Machine-learning estimates, not calculations

[ML-estimated r²SCAN+rVV10] P3121 IrGe4(10-11) on Cc Cu2GeS3(010) (remark: this method failed a lab check: work of separation): work of separation = 0.95 J/m²
[ML-estimated r²SCAN+rVV10] Fm-3m Rh2P(110) on Fd-3m LaRu2(110): work of separation = 3.58 J/m²
[ML-estimated r²SCAN+rVV10] Sr(111) on TiSi2(111) (C49 structure) (remark: this method has passed no lab check, and failed one on pairs that react): work of separation = 1.73 J/m²
[ML-estimated r²SCAN+rVV10] V5Si3(101) on top of Mo2C(010): work of separation = 5.28 J/m²
[ML-estimated r²SCAN+rVV10] Ni3N(0001) on top of GaP(111)A (remark: this method failed a lab check: work of separation): work of separation = 2.82 J/m²
[ML-estimated r²SCAN+rVV10] LaS(100) on top of LaCuO2(01-12) (remark: this method failed a lab check: work of separation): work of separation = 0.93 J/m²
[ML-estimated r²SCAN+rVV10] LaCuO3(10-14) on top of BaH2(100) (remark: this method failed a lab check: work of separation): work of separation = 1.75 J/m²
[ML-estimated r²SCAN+rVV10] Re(0001) on top of ThTe(110): work of separation = 2.79 J/m²
[ML-estimated r²SCAN+rVV10] Ti5Te4(100) on top of TaTe2(20-1): work of separation = 0.38 J/m²
[ML-estimated r²SCAN+rVV10] Fd-3m Bi2Ir2O7(111) on P63mc ZnS(0001)A (remark: this method failed a lab check: work of separation): work of separation = 1.41 J/m²
[ML-estimated r²SCAN+rVV10] Fd-3m YRh2(100) on P-4m2 Si3Ge(110) [diamond structure (100)] (remark: this method failed a lab check: work of separation): work of separation = 4.41 J/m²
[ML-estimated r²SCAN+rVV10] TiSe(10-10) on top of Rb2CaH4(001) (remark: this method failed a lab check: work of separation): work of separation = 0.22 J/m²